Estimated by a model fitted to DFT

surrogate DFT (r2SCAN) predicts that migration of the N interstitial in corundum aluminum(III) oxide (singly negative) has a migration barrier of 1.94 eV.
surrogate DFT (r2SCAN) predicts that migration of the Nb interstitial in α-quartz silicon(IV) oxide (singly positive) has a migration barrier of 1.17 eV.
ML-predicted DFT (r2SCAN) gives Ta migration by the interstitial mechanism in HfZrO4 [Pc] (ordered ferroelectric, charge +3) a migration barrier of 2.28 eV.
ML-hybrid DFT (HSE06) gives migration of the Sn_Si–V_Si pair in diamond-cubic elemental silicon (singly positive) a migration barrier of 1.72 eV.
estimated hybrid DFT (HSE06) gives migration of the Ta interstitial in zinc-blende boron monoarsenide (singly positive) a migration barrier of 2.63 eV.
surrogate DFT (r2SCAN) predicts that Ti migration by the interstitial mechanism in MgO [Fm-3m] (rock-salt, charge +3) has a migration barrier of 1.66 eV.
ML-hybrid DFT (HSE06) predicts that migration of the Si interstitial in bulk 2H-tungsten(IV) selenide (net charge 0) has a migration barrier of 0.91 eV.
ML-estimated DFT (r2SCAN) gives migration of the I_W–V_W pair in bcc wolfram a migration barrier of 2.21 eV.
ML-estimated DFT (r2SCAN) gives migration of the B_Ta–V_Ta pair in bcc elemental tantalum a migration barrier of 1.19 eV.
ML-DFT (r2SCAN) predicts that migration of the Hf interstitial in diamond-cubic carbon (doubly positive) has a migration barrier of 2.46 eV.
ML-estimated DFT (r2SCAN) predicts that migration of the In_Hf–V_Hf pair in monoclinic hafnium(IV) oxide (net charge -5) has a migration barrier of 2.31 eV.
estimated DFT (r2SCAN) predicts that migration of the Mn interstitial in 3C-carborundum (triply positive) has a migration barrier of 3.19 eV.